# Values estimated by a neural network for real and hypothetical materials (not calculations)

Q: What does ML-r2SCAN meta-GGA give for amorphous Al64As22Sc14 oxide (remark: a learned potential made the glass)?
A: The E_form is -2.9 eV atom⁻¹.

Q: What does ML-r²SCAN+D3 give for amorphous Ge26As10Te64 (remark: a learned potential made the glass)?
A: The E_form is 0.1 eV atom⁻¹.

Q: What does ML-r²SCAN+D3 give for amorphous arsenic-tellurium-selenium (19 at.% As, 69 at.% Te and 12 at.% Se) (remark: a learned potential made the glass)?
A: The E_form is 0.1 eV atom⁻¹.

Q: What does ML-r2SCAN meta-GGA give for amorphous Ta73As27 oxide (remark: a learned potential made the glass)?
A: The E_form is -2.6 eV atom⁻¹.

Q: What does ML-r2SCAN meta-GGA give for a-Si26.9Mg12.1O51.2N9.8 (remark: a learned potential made the glass)?
A: The E_form is -2.6 eV atom⁻¹.

Task: estimate the ML-r2SCAN meta-GGA result for amorphous Al57Si20Sr20Ti3 oxide (remark: a learned potential made the glass).
Answer: E_form -3.2 eV atom⁻¹

Q: What does ML-r²SCAN+D3 give for amorphous niobium-germanium-selenium (11 at.% Nb, 27 at.% Ge and 62 at.% Se) (remark: a learned potential made the glass)?
A: The E_form is -0.3 eV atom⁻¹.

Task: estimate the ML-r2SCAN meta-GGA result for a-Ge-In-O (cation ratio Ge:In = 74:26) (remark: a learned potential made the glass).
Answer: E_form -2.1 eV atom⁻¹

Task: estimate the ML-r²SCAN+D3 result for amorphous gallium-tellurium-selenium (41 at.% Ga, 23 at.% Te and 36 at.% Se) (remark: a learned potential made the glass).
Answer: E_form -0.5 eV atom⁻¹

Q: What does ML-r2SCAN meta-GGA give for amorphous Si83Ta9La8 oxynitride with 20% N (remark: a learned potential made the glass)?
A: The E_form is -2.5 eV atom⁻¹.

Q: What does ML-r2SCAN meta-GGA give for a-Ge37.1O40.3N22.6 (remark: a learned potential made the glass)?
A: The E_form is -1.5 eV atom⁻¹.

Q: What does ML-r2SCAN meta-GGA give for amorphous Al55Ge45 oxide (remark: a learned potential made the glass)?
A: The E_form is -2.6 eV atom⁻¹.

Task: estimate the ML-r²SCAN+D3 result for amorphous germanium-arsenic-antimony-tellurium (10 at.% Ge, 60 at.% As, 21 at.% Sb and 9 at.% Te) (remark: a learned potential made the glass).
Answer: E_form 0.1 eV atom⁻¹

Q: What does ML-r2SCAN meta-GGA give for amorphous Sc53Ga47 oxynitride with 38% N (remark: a learned potential made the glass)?
A: The E_form is -2.2 eV atom⁻¹.

Task: estimate the ML-r2SCAN meta-GGA result for amorphous Si53Ta29Sc18 oxide (remark: a learned potential made the glass).
Answer: E_form -3.0 eV atom⁻¹

Q: What does ML-r2SCAN meta-GGA give for a-Ta-Al-Si-Y-O (cation ratio Ta:Al:Si:Y = 39:36:21:4) (remark: a learned potential made the glass)?
A: The E_form is -3.0 eV atom⁻¹.

Task: estimate the ML-r2SCAN meta-GGA result for amorphous Al49Si30Mg21 oxide (remark: a learned potential made the glass).
Answer: E_form -3.0 eV atom⁻¹

Task: estimate the ML-r²SCAN+D3 result for amorphous gallium-germanium-tellurium-sulfur (20 at.% Ga, 20 at.% Ge, 16 at.% Te and 44 at.% S) (remark: a learned potential made the glass).
Answer: E_form -0.4 eV atom⁻¹

Q: What does ML-r²SCAN+D3 give for amorphous silicon-selenium-sulfur (23 at.% Si, 29 at.% Se and 48 at.% S) (remark: a learned potential made the glass)?
A: The E_form is -0.4 eV atom⁻¹.

Task: estimate the ML-r²SCAN+D3 result for amorphous germanium-arsenic-sulfur (30 at.% Ge, 25 at.% As and 45 at.% S) (remark: a learned potential made the glass).
Answer: E_form -0.1 eV atom⁻¹

Task: estimate the ML-r2SCAN meta-GGA result for amorphous Si77Mg12Ni11 oxide (remark: a learned potential made the glass).
Answer: E_form -2.8 eV atom⁻¹

Q: What does ML-r²SCAN+D3 give for amorphous Se33Sb4Te63 (remark: a learned potential made the glass)?
A: The E_form is 0.1 eV atom⁻¹.

Q: What does ML-r2SCAN meta-GGA give for amorphous Mg/La-doped SiO2 (14 cation % Mg and 9 cation % La) (remark: a learned potential made the glass)?
A: The E_form is -3.0 eV atom⁻¹.

Task: estimate the ML-r2SCAN meta-GGA result for amorphous Cu54Ti46 oxynitride with 20% N (remark: a learned potential made the glass).
Answer: E_form -1.9 eV atom⁻¹